Learned estimates of DFT results for known or invented materials (not simulated directly):

Within ML-r²SCAN+rVV10 with HSE06 band edges, Au(111) on a rock salt-type SrO(110) substrate is found to have an electron barrier of 2.5 eV.

Er4GeMoSe3 in C2 was studied in ML-DFT-PBEsol, where its phonon-limited resistivity at 300 K equals 75 μΩ cm.

Al0.0625Ga0.9375As0.4375P0.5625/In0.5625Ga0.4375P on GaP(001) was studied in ML-HSE06 + SOC (remark: this method failed a lab check), where its electron barrier from the first layer into the second equals -0.2 eV.

Within ML-r²SCAN+rVV10, orthorhombic SrZrO<sub>3</sub>(001)/rhombohedral NaNO<sub>3</sub>(0001) (remark: this method failed a lab check) is found to have a work of separation of 0.8 J/m².

Lu3Cr5O12 in P6/mmm was studied in ML-DFT (r2SCAN), where its mean linear thermal expansion at 300 K equals 6 ppm/K.

CrB on diamond(111) was studied in ML-r²SCAN with HSE06 band edges (remark: this method failed a lab check), where its electron barrier equals 4.3 eV.

orthorhombic Sc<sub>2</sub>SnO<sub>5</sub> in Cmc2<sub>1</sub> was studied in ML-DFT (r2SCAN), where its static permittivity equals 12.

Within ML-DFT (r2SCAN), the monoclinic BaNb<sub>2</sub>Cu<sub>2</sub>O<sub>8</sub> (0 1 0) surface in Pc (from the bulk band edges) is found to have an ionization energy of 6.0 eV.

the AlSb/GaAs heterojunction, coherently strained to (110)-oriented InP was studied in ML-HSE06 + SOC (remark: this method failed a lab check), where its electron barrier from the first layer into the second equals -0.6 eV.

Within ML-DFT (r2SCAN), the rhombohedral BeInGaPb<sub>3</sub>O<sub>7</sub> (11-20) surface in R-3 is found to have a surface energy of 0.4 J/m2.

rhombohedral ScSiS<sub>3</sub> in R-3 was studied in ML-r²SCAN+rVV10, where its predicted band gap equals 1.6 eV.

orthorhombic SrCrReO<sub>6</sub> in Cmcm was studied in ML-r²SCAN+U (remark: without LO-TO splitting), where its top optical phonon equals 848 cm-1.

Within ML-DFT (r2SCAN), non-crystalline SiScYO<sub>x</sub>N<sub>y</sub> (Si:Sc:Y = 66:29:5, O:N = 94:6) (remark: a learned potential made the glass) is found to have a predicted gap with tail states of 3.8 eV.

Within ML-DFT (r2SCAN), the Cu host with Sb solute at T = 850 K is found to have a free energy of segregation to grain boundaries of -0.7 eV.

a Pt<sub>3</sub>W/amorphous ZrO<sub>2</sub> gate stack was studied in ML-DFT (r2SCAN) (remark: a learned potential made the glass), where its unrelaxed work of separation equals 1.9 J/m².

NiGaO3 in Pnma was studied in ML-r²SCAN+U, where its energy of formation equals -1.5 eV/atom.